ML-r2SCAN predicts that Nb5AlTc3Sb2P3 [P4/nmm, tetragonal] has a universal elastic anisotropy index of 0.53.

ML-r2SCAN gives LaMg2TaN4 [Pmn21, orthorhombic] a polaron binding energy for holes of 162 meV.

ML-r2SCAN shifted to the HSE06 gap gives CaBe2Al2N4 [Cm, monoclinic] a real part of the complex refractive index at 589 nm of 2.16.

ML-r2SCAN predicts that Mn4Al3Ru4 [R3m, rhombohedral] has a maximum plasma frequency of 2.47 eV.

ML-r2SCAN gives Co2Ta3OS6 [Amm2, orthorhombic] an absorptive part of the interband relative permittivity at 1.25 eV of 6.4.

ML-r2SCAN predicts that glaserite-type Rb3NaRu2O8 has an energy separation ΔE to the next valence band of 0.003 eV.

ML-r2SCAN predicts that Y2HfGaNi5Sn3 [P-62m, hexagonal] has a hyperbolic window width of 0.000 eV.

ML-r2SCAN predicts that BiH2PO4 [I-4m2] has a longitudinal g_max of 63 mV m/N.

ML-r2SCAN+rVV10 predicts that Ti4VSb2Se2 [P4/mmm, tetragonal] has a max. atomic moment of 1.86 Bohr magnetons.

ML-r2SCAN+U predicts that Ca5Rh3O12Br [P63] has a hole DOS effective mass of 13.0 mₑ.

ML-r2SCAN+rVV10 predicts that AgZnGaSe3 [Pca21, orthorhombic] (T = 300 K) has a mode-heat-capacity-weighted average anharmonic linewidth as a percentage of frequency of 3.35.

ML-r2SCAN predicts that Sc4PtVO [Cmcm, orthorhombic] has a volume-specific absorption cross-section σ_abs/V of a small sphere in H₂O (700–1350 nm) of 5.52 μm²/μm³.

ML-r2SCAN+U and HSE06 predicts that KSrScO4 [Pnma] has an optical anisotropy Δn of 0.062.

ML-r2SCAN+rVV10 shifted to the HSE06 gap gives BSe2F3 [C2/c, monoclinic] an Abbe no. of 5.87.

ML-r2SCAN predicts that NbPC3 [R-3m, rhombohedral] has a ρ_calc of 3.97 g cm⁻³.

ML-r2SCAN+U+rVV10 shifted to the HSE06 gap predicts that Tl2GeCl6 [I4/mmm, tetragonal] has a theoretical maximum power conversion efficiency of a 0.5 μm thick solar cell from direct absorption of 0.8 %.

ML-r2SCAN+rVV10 gives a-Al0.53Ba0.19Si0.17Ca0.11O1.43 (remark: a learned potential made the glass) a mean cationic coordination number ⟨CN⟩ of 4.98.

ML-r2SCAN+rVV10 with HSE06 band edges predicts that a Na(100)/NaInS2(10-14) Schottky contact (remark: this method failed a lab check) has a Schottky barrier to the valence band of 2.72 eV.

ML-r2SCAN predicts that La2Co4Ga3 [Cmce, orthorhombic] has a product of resistivity and electron mean free path along the most favourable axis of 26.9 ×10⁻¹⁶ Ω m².

ML-r2SCAN predicts that Ba2Sr3Ca6 [Immm, orthorhombic] has a visible light transmission (VLT) through a 10 nm film of 63.2 %.

ML-r2SCAN gives BeSi2Hg3O8 [P21/c, monoclinic] a total integrated IR intensity of 10309 km/mol.

ML-r2SCAN gives Ni3Pd3Ga [P63/m] a minimum principal-axis bare plasma energy ħω_p,min of 3.95 eV.

ML-r2SCAN gives Nb3Al3CuAu2 [I-42m, tetragonal] a degree of transport spin polarisation of -2 %.

ML-r2SCAN gives NaZrNbO5 [P21/c, monoclinic] an optical anisotropy Δn of 0.101.